Estimates, from a fitted model

For each compound: ML-estimated incompressibility [GPa]; ML-estimated highest Raman-active frequency [meV]; ML-estimated average atomic volume [Å³/atom]; ML-estimated formation enthalpy [eV/atom]; ML-estimated thermal expansion coefficient α [10⁻⁶/K]
GaFe<sub>2</sub>O<sub>4</sub> | 176 82.9 10.68 -1.83 8.2
Cr<sub>2</sub>GeO<sub>4</sub> | 133 89.6 11.15 -2.06 8.4
monoclinic LiLuO<sub>2</sub> [P2<sub>1</sub>/c, No. 14] | 110 80.1 12.27 -3.24 11.6
TiTe<sub>2</sub>Pt<sub>3</sub>S<sub>6</sub> | 52 44.2 20.4 -0.60 11.6
Sm<sub>2</sub>Sn<sub>2</sub>S<sub>7</sub> | 73 43.0 21.9 -1.38 12.1
Ga<sub>3</sub>TcO<sub>8</sub> | 116 120 12.01 -1.89 9.7
K<sub>4</sub>Co<sub>2</sub>O<sub>5</sub> | 41.3 83.1 17.77 -1.50 23.9
Nb<sub>0.95</sub>Si<sub>0.05</sub> | 186 34.2 17.78 -0.09 8.1
Ba<sub>3</sub>NaMoO<sub>6</sub> | 75 90.0 16.28 -2.67 14.8
Sc3NiGe3 | 110 39.7 17.56 -0.89 12.5
Sc4Co2O | 115 56.2 16.18 -1.14 11.8
ScCrAs<sub>3</sub> | 99 38.5 17.60 -0.66 12.9
CeGa4 | 78 30.2 20.3 -0.50 16.2
In<sub>2</sub>Te<sub>2</sub>O | 24.5 68.7 28.9 -0.80 11.9
Pr<sub>4</sub>CrGa<sub>4</sub>AsO<sub>15</sub> | 137 102 13.27 -2.80 8.5
CeB<sub>3</sub>N<sub>4</sub> | 171 189 9.90 -1.43 6.2
HfMoNd | 78 26.3 23.3 -0.06 7.4
Hf<sub>2</sub>N | 192 63.7 15.35 -1.39 6.6
CaO<sub>2</sub> | 109 111 12.15 -2.26 16.7
MnClO | 32.3 88.5 16.53 -1.70 16.0
Na<sub>8</sub>MoW<sub>6</sub>O<sub>25</sub> | 44.8 124 14.28 -2.22 19.0
Pb<sub>3</sub>Cr<sub>2</sub>(SiO<sub>4</sub>)<sub>3</sub> | 110 124 12.65 -2.38 8.3
Ca(BBr4)2 | 11.4 86.3 30.5 -1.11 30.1
Ba<sub>0.42</sub>Ni<sub>4</sub>Sb<sub>6.1</sub>Sn<sub>5.9</sub> | 86 25.7 22.8 -0.27 13.2